Estimates, from a fitted model

# ML-estimated Young modulus [GPa]; ML-estimated highest phonon frequency [cm⁻¹]
Zr4Co3 | 100 240
Ti7Nb2.88Hf0.12C7N3 | 480 710
TiPCN | 220 1100
Ir0.73Ni0.27 | 420 220
Fe2Al10Ho | 180 410
Ti0.92W0.08C | 480 670
Ca0.81Sr0.19Al2Ge2 | 90 350
GaZrO2 | 150 600
Ge2V2SiRu4Pt4 | 220 350
Fm-3m Ti0.153Pt0.017Ta0.79V0.04B | 509 750
MnAl0.94Sb0.06Cu2 | 130 280
Ga2RhCo2 (No. 65) | 190 280
Zr0.54Ti1.46O4 | 220 810
Hf4TiCSi4 | 270 570
Al0.8Co5.9408Si0.3792W0.88 | 240 360
HfZrGe2 | 190 260